Surrogate-model predictions

* Nb4N5 (100) (I4/m)/ScTe (10-10) (P63/mmc) interface: ML-predicted r2SCAN+rVV10 interfacial work of separation 1.14 J/m2